Approximate values: calculated results with some random noise added.

For a system consisting of the Al0.5Ga0.5As/GaAs(001) heterojunction with an interfacial H interstitial (1.56×10¹⁴ per cm²), the approximate r2SCAN segregation energy (from the interior of GaAs) is about 0.04 eV.
According to approximate HSE06, the segregation energy (from the interior of Si0.5Ge0.5) for substitutional Pb on Ge or Si sites at the Si0.5Ge0.5/Si(001) interface (1.69×10¹⁴ per cm²) (remark: the alloy is an ordered stand-in) equals about 0.0 eV.
With approximate HSE06, the segregation energy (from the interior of Si) for the Na interstitial at the interface between Ge and the Si(001) substrate (1.69×10¹⁴ per cm²) is about -0.38 eV.
Property: segregation energy (from the interior of Al0.25Ga0.75As); system: Al0.25Ga0.75As on (001) GaAs with Bi substitution for As at the interface (1.56×10¹⁴ per cm²); approximate HSE06 value: -0.1 eV.
For In incorporated on Ge or Si sites at the boundary between the Ge layer and the underlying Si(111) (1.95×10¹⁴ per cm²), approximate HSE06 gives the segregation energy (from the interior of Si) as about -0.42 eV.
The approximate r2SCAN functional places the segregation energy (from the interior of In0.5Al0.5P) for scandium incorporated on aluminum, gallium or indium sites at the interface between In0.5Al0.5P and the In0.5Ga0.5P(001) substrate (0.78×10¹⁴ per cm²) at about -0.1 eV.
Next is the In0.5Al0.5P/In0.5Ga0.5P(001) heterojunction with an interfacial Cu interstitial (1.55×10¹⁴ per cm²), where approximate r2SCAN puts the segregation energy (from the interior of In0.5Al0.5P) at 0.0 eV.
Evaluating the segregation energy (from the interior of Si0.5Ge0.5) for substitutional P on Ge or Si sites at the Si0.5Ge0.5/Si(111) interface (1.95×10¹⁴ per cm²) (remark: the alloy is an ordered stand-in) with approximate HSE06 gives about -0.13 eV.
Method: approximate r2SCAN; property: segregation energy (from the interior of In0.5Al0.5P); structure: In0.5Al0.5P on (001) In0.5Ga0.5P with O substitution for P at the interface (1.55×10¹⁴ per cm²); value: 0.02 eV.
With the approximate r2SCAN functional, the segregation energy (from the interior of In0.5Ga0.5As) for Ga- or In-site Be at the In0.5Ga0.5As-on-InP(001) interface (1.43×10¹⁴ per cm²) works out to about 0.06 eV.
With the approximate r2SCAN functional, the segregation energy (from the interior of Ge) for B in place of Ge or Si at the interface of Ge on Si(110) (0.8×10¹⁴ per cm²) works out to about 0.08 eV.
What does approximate HSE06 give for the segregation energy (from the interior of GaAs) of Al- or Ga-site Zn at the Al0.25Ga0.75As-on-GaAs(001) interface (1.56×10¹⁴ per cm²)? 0.0 eV.
Density functional theory with approximate r2SCAN puts the segregation energy (from the interior of Si0.5Ge0.5) for substitutional C on Ge or Si sites at the Si0.5Ge0.5/Si(111) interface (1.95×10¹⁴ per cm²) (remark: the alloy is an ordered stand-in) at about -0.1 eV.
The approximate r2SCAN value of the segregation energy (from the interior of GaN) for In in place of Al or Ga at the interface of AlN on GaN(0001) (2.85×10¹⁴ per cm²) is -0.16 eV.
With exchange and correlation described by approximate r2SCAN, the segregation energy (from the interior of Al0.25Ga0.75N) for Al0.25Ga0.75N on (0001) GaN with Bi substitution for N at the interface (2.85×10¹⁴ per cm²) is about -0.5 eV.
